Estimated by a model fitted to DFT

Compound & Symmetry & Case & Theory & Energy released by the reaction Mo_Si(+1) + O_C(+2) → Mo_Si–O_C(+3) [eV] \\
\hline
4H-SiC & P63mc & Mo on Si's site next to O on C's site & surrogate HSE06 & -0.49 \\